Surrogate-model predictions

Formula  Symmetry  System  Method  Result
monoclinic HfO2  -  manganese–hydrogen defect pair (Mn(i)–H(i))  ML-estimated HSE06  binding energy (positive if they attract) (H_i(-1) + Mn_i(0) → H_i–Mn_i(-1)) 0.47 eV
4H-SiC  -  oxygen–fluorine defect pair (O(Si)–F(C))  ML-estimated HSE06  binding energy (positive if they attract) (F_C(0) + O_Si(0) → F_C–O_Si(0)) 3.73 eV
alpha-Al2O3  R-3c  Ca on Al's site next to In on Al's site  estimated HSE06  binding energy (positive if they attract) (Ca_Al(0) + In_Al(0) → Ca_Al–In_Al(0)) 0.15 eV